Estimates for ideal, clean interfaces

CuZn(110)/PdSi(111)
functional: ML-r²SCAN+rVV10
remark: this method has passed no lab check, and failed one on pairs that react
work of separation: 2.38 J/m²

P63/mmc TaS2(0001) on P-4m2 AlGaAs2(100) [zincblende (110)]
functional: ML-r²SCAN+rVV10
remark: this method failed a lab check: work of separation
work of separation: 0.44 J/m²

CoAl(110)/rock salt-structured TaN(001)
functional: ML-r²SCAN+rVV10
remark: this method has passed no lab check, and failed one on pairs that react
work of separation: 3.14 J/m²

bcc Ta(100) grown on half-Heusler YNiSb(110)
functional: ML-r²SCAN+rVV10
remark: this method failed a lab check: work of separation
work of separation: 2.78 J/m²

tetragonal ZrSiSe(001) grown on ferroelectric orthorhombic HfO2(100)
functional: ML-r²SCAN+rVV10
remark: this method failed a lab check: work of separation
work of separation: 1.05 J/m²

cubic Fe(110) grown on 4H SiC(0001)A
functional: ML-r²SCAN+rVV10
remark: this method failed a lab check: work of separation
work of separation: 4.43 J/m²

cubic ErSb(100) grown on tetragonal PtS(101)
functional: ML-r²SCAN+rVV10
remark: this method failed a lab check: work of separation
work of separation: 1.37 J/m²

trigonal TiS2(0001) grown on orthorhombic SrCO3(001)
functional: ML-r²SCAN+rVV10
work of separation: 0.35 J/m²

tetragonal FeNi(101) grown on orthorhombic PdSi(101)
functional: ML-r²SCAN+rVV10
work of separation: 3.35 J/m²

Pnnm PtO2(010) on Fm-3m Li3Sb(110)
functional: ML-r²SCAN+rVV10
work of separation: 3.54 J/m²

cubic TaN(100) grown on marcasite-type CuSe2(010)
functional: ML-r²SCAN+rVV10
work of separation: 1.55 J/m²

cubic AlAs(110) grown on cubic BaZrO3(100)
functional: ML-r²SCAN+rVV10
work of separation: 1.15 J/m²

tetragonal Ta5Si3(110) grown on α-Pt2Si(101)
functional: ML-r²SCAN+rVV10
work of separation: 4.19 J/m²

Hf(0001)/Mo2B(101)
functional: ML-r²SCAN+rVV10
remark: this method has passed no lab check, and failed one on pairs that react
work of separation: 4.85 J/m²

cubic LaB6(111) grown on tetragonal Ba2SnO4(001)
functional: ML-r²SCAN+rVV10
remark: this method failed a lab check: work of separation
work of separation: 0.76 J/m²

orthorhombic Ag2SeO4(001) grown on zircon-type CaCrO4(110)
functional: ML-r²SCAN+rVV10
work of separation: 1 J/m²

Au(001)/PdSi(011)
functional: ML-r²SCAN+rVV10
remark: this method has passed no lab check, and failed one on pairs that react
work of separation: 2.53 J/m²

C15 YPt2(110) grown on cubic CeO2(110)
functional: ML-r²SCAN+rVV10
remark: this method failed a lab check: work of separation
work of separation: 2.45 J/m²

fcc Pt(100) grown on orthorhombic Ru5Si3(100)
functional: ML-r²SCAN+rVV10
work of separation: 4.67 J/m²

tetragonal VNi3(101) grown on monoclinic Sr2Ru3O10(10-1)
functional: ML-r²SCAN+rVV10
work of separation: 5.31 J/m²

hexagonal Ti(0001) grown on bcc Ta(110)
functional: ML-r²SCAN+rVV10
work of separation: 4.73 J/m²

perovskite Ti3AlC(100) grown on cubic HoTe(100)
functional: ML-r²SCAN+rVV10
work of separation: 2.25 J/m²

C15 MgCu2(100) grown on cubic LaNi2(110)
functional: ML-r²SCAN+rVV10
work of separation: 2.54 J/m²

cubic YH2(110) grown on orthorhombic FeAl6(001)
functional: ML-r²SCAN+rVV10
work of separation: 1.9 J/m²